These calculated values have been blurred a little, so none is exact

According to approximate DFT-HSE06, a vacancy–Nb defect pair (VS–NbMo) in molybdenite (MoS₂) (P6₃/mmc) has an E_bind (Fermi energy at the valence band edge, energy released on pairing) of 0.21 eV.

According to approximate DFT-HSE06, a C–Au defect pair (Cᵢ–Au_Si) in diamond cubic Si (Fd3̄m) (remark: Au_Si–C_i can rearrange into a lower defect) has an E_bind (Au_Si⁻ + Cᵢ⁻ -> (Au_Si-Cᵢ)²⁻, energy released on pairing) of 1.64 eV.

At the approximate DFT-HSE06 level, a Cl–Be defect pair (ClC–BeSi) in 4H-SiC shows an E_bind (Be_Si²⁻ + Cl_C⁺ -> (Be_Si-Cl_C)⁻, energy released on pairing) of 2.76 eV.

According to approximate DFT-HSE06, a vacancy–Mg defect pair (VO–MgHf) in ferroelectric orthorhombic HfO₂ (remark: the host may rearrange around Mg_Hf–v_O(+2); the host may rearrange around Mg_Hf(0)) has an E_bind (Mg_Hf⁰ + V_O²⁺ -> (Mg_Hf-V_O)²⁺, energy released on pairing) of 1.61 eV.

At the approximate DFT-HSE06 level, an In–Al defect pair (InZn–AlZn) in wurtzite ZnO (P6₃mc) shows an E_bind (Al_Zn⁺ + In_Zn⁺ -> (Al_Zn-In_Zn)²⁺, energy released on pairing) of -0.76 eV.

According to approximate DFT-HSE06, Al on Sn's site next to N on O's site in rutile SnO2 (P42/mnm) (remark: Al_Sn–N_O(+3) has rearranged away from the named sites; N_O(+4) may not be converged; the host may rearrange around N_O(+4)) has an E_bind (Al_Sn⁻ + N_O⁴⁺ -> (Al_Sn-N_O)³⁺, energy released on pairing) of 4.47 eV.

According to approximate DFT-HSE06, a Ca–As defect pair (CaGa–AsN) in wurtzite GaN (remark: As_N–Ca_Ga(+4) can rearrange into a lower defect; As_N–Ca_Ga(+4) may not be converged; As_N–Ca_Ga can rearrange into a lower defect; the host may rearrange around As_N–Ca_Ga(+4)) has an E_bind (As_N⁺ + Ca_Ga⁺ + 2 h⁺ -> (As_N-Ca_Ga)⁴⁺, energy released on pairing) of 1.69 eV.

According to approximate DFT-HSE06, a zinc divacancy (VZn–VZn) in InGaZnO₄ (P2/m) (alloy in an ordered configuration) (remark: v_Zn–v_Zn(-4) may not be converged; v_Zn–v_Zn can rearrange into a lower defect) has an E_bind (Fermi energy at the conduction band edge, energy released on pairing) of -1.28 eV.

According to approximate DFT-HSE06, Mo on W's site next to N on Se's site in 2H-WSe2 (P63/mmc) has an E_bind (Fermi energy at the valence band edge, energy released on pairing) of -0.17 eV.

At the approximate DFT-HSE06 level, a H–H defect pair (Hᵢ–Hᵢ) in bixbyite In₂O₃ shows an E_bind (Fermi energy at the conduction band edge, energy released on pairing) of -0.48 eV.

At the approximate DFT-HSE06 level, a vacancy–F defect pair (VLa–FO) in rhombohedral perovskite LaAlO₃ shows an E_bind (F_O⁺ + V_La⁻ -> (F_O-V_La)⁰, energy released on pairing) of 0.57 eV.

At the approximate DFT-HSE06 level, N on O's site next to a vacancy of Al in alpha-Al2O3 (R-3c) (remark: N_O–v_Al(-4) may not be converged; N_O–v_Al can rearrange into a lower defect; v_Al can rearrange into a lower defect) shows an E_bind (N_O⁻ + V_Al³⁻ -> (N_O-V_Al)⁴⁻, energy released on pairing) of -1.29 eV.

According to approximate DFT-HSE06, a vacancy of O next to a vacancy of Si in Si2N2O (Cmc21) (remark: v_Si can rearrange into a lower defect) has an E_bind (neutral defects, energy released on pairing) of 3.1 eV.

According to approximate DFT-HSE06, a Mg–Mg defect pair (MgGa–MgGa) in cubic GaP has an E_bind (Fermi energy at the valence band edge, energy released on pairing) of -0.07 eV.